Neural-network predictions (not calculations)

| Formula | Symmetry | Method | Remark | Result |
|---|---|---|---|---|
| Y2Co2Si | C2/c, monoclinic | ML-DFT-r2SCAN | - | phonon-limited resistivity at 300 K 97 μΩ cm |
| K3SrNb4O12 | Im-3m, cubic | ML-r2SCAN, from the Fermi surface | - | mean plasma frequency 2.95 eV |
| RbAlS2 | C2/c, monoclinic | ML-r2SCAN+rVV10 | without LO-TO splitting | top optical phonon 513 cm-1 |
| film of Sc3RuC4 on Si (001) | - | ML-DFT-r2SCAN | - | interface energy 0.26 J/m² |